Crystal	Space group	Method	Result
Sr₃In₂O₆	I4/mmm, tetragonal	ML-r²SCAN, averaged at 300 K, over all directions	direction-averaged hole mass 0.99 m0
Cs₂Cu₂PaS₄	C2/m, monoclinic	ML-r²SCAN+rVV10	valence-band hole effective mass 5.8 m0
Pb12Ge11CO48	P2/m	ML-r²SCAN, without spin-orbit coupling, averaged at 300 K, over all directions	direction-averaged hole mass 2.93 m0
C₆H₆BrNiNO₄	P2₁/c, monoclinic	ML-r²SCAN+rVV10	valence-band hole effective mass 6.1 m0
Cs(BF₄)₂	C2/m, monoclinic	ML-r2SCAN	valence-band hole effective mass 16.6 m0
ordered Sn₀.₅Si₀.₅F₃	Fm-3m, cubic	ML-r2SCAN	valence-band hole effective mass 1.54 m0
Ca₆PN₂I₃	C2/m, monoclinic	ML-r²SCAN+rVV10	valence-band hole effective mass 6.5 m0
Li₄(OH)₃I	P2₁/m, monoclinic	ML-r2SCAN	valence-band hole effective mass 5.8 m0
CsCd₄SbAs₂	P4/mmm, tetragonal	ML-r²SCAN+rVV10	valence-band hole effective mass 0.49 m0
Re2NS2Cl11	C2/c	ML-r²SCAN+rVV10	valence-band hole effective mass 16.9 m0
Li₂Ag₂ZnF₆	C2/m, monoclinic	ML-r2SCAN	valence-band hole effective mass 4.0 m0
KMg₂PTe	C2/m, monoclinic	ML-r²SCAN+rVV10	valence-band hole effective mass 1.06 m0